| Compound | Symmetry | Case | Method | Remark | Result |
|---|---|---|---|---|---|
| Li3Ti2Zn5In15Bi20 | P1 | - | ML-r2SCAN+rVV10 | - | bulk modulus 39.5 GPa |
| AgS3I | No. 53 | - | ML-r2SCAN+rVV10 | - | hole mass 1.45 m_e |
| Ba2Sc4CdPt4 | I4/m | - | ML-r2SCAN+rVV10 | - | bulk modulus 66 GPa |
| Sr0.5Pb0.5HfO3/Ba0.5Ca0.5SnO3 heterojunction, coherently strained to (001)-oriented NdScO3 | - | - | an ML model of a dielectric-dependent hybrid with spin–orbit coupling | this method failed a lab check | hole barrier from the first layer into the second 1.58 eV |
| In0.625Al0.375As0.5625Sb0.4375/In0.25Al0.75As0.3125Sb0.6875 heterojunction, coherently strained to (001)-oriented InP | - | - | ML-HSE06 with spin–orbit coupling | this method failed a lab check | electron barrier from the first layer into the second 0.38 eV |
| TaTiBaTlO6 | No. 2 | - | ML-DFT-HSE06 | - | estimated band gap 2.81 eV |
| YLa2O3 | No. 164 | (10-13) facet | ML-r2SCAN+rVV10 | - | surface energy 1.24 J/m2 |
| zirconium nitride (100) contact on zinc silicon nitride (010) | - | - | ML-r2SCAN+rVV10 with HSE06 band edges | this method failed a lab check | electron barrier 2.07 eV |
| GaAs0.75Sb0.25/AlAs0.4375Sb0.5625 heterojunction, coherently strained to (001)-oriented InP | - | - | ML-HSE06 with spin–orbit coupling | this method failed a lab check | electron barrier from the first layer into the second 0.59 eV |
| BiCrRuHf5 | No. 38 | - | ML-DFT-r2SCAN | - | shear modulus 51 GPa |
| Ru6Pd8Fe2Zr6Mg | No. 139 | - | ML-DFT-r2SCAN | - | formation energy -0.58 eV/atom |
| V3FSe4 | No. 121 | v(V) (q = 0) defect, V-rich chemical potentials | ML-DFT-r2SCAN | - | formation energy 2.69 eV |
| Ga5CoTm | No. 123 | - | ML-DFT-r2SCAN | - | shear modulus 64 GPa |
| HgMg7Te8 | F-43m | (110) surface, from the bulk band edges | ML-DFT-HSE06 | - | ionization energy 6.15 eV |
| HoLiS2 | No. 166 | V(Ho) (q = 0) defect, Ho-rich chemical potentials | ML-r2SCAN+rVV10 | - | formation energy 9.56 eV |
| LuGd3Se2O4 | No. 148 | - | ML-DFT-HSE06 | - | electronic permittivity 5.10 |